Surrogate-model predictions

formula, functional, remark, result
NaCl-type ThP(100) with a full-Heusler Co2FeAl(100) overlayer, ML-r²SCAN+rVV10, -, separation work 3.76 J/m²
Pmmn CuTe(001) on Fd-3m ZrW2(110), ML-r²SCAN+rVV10, -, separation work 2.42 J/m²
cubic AlAs(111)A with a rhombohedral La2GeI2(0001) overlayer, ML-r²SCAN+rVV10, -, separation work 0.23 J/m²
Be(0001)/HfC(001) stack, ML-r²SCAN+rVV10, "this method has passed no lab check, and failed one on pairs that react", ideal work of separation (W_sep) 2.14 J/m²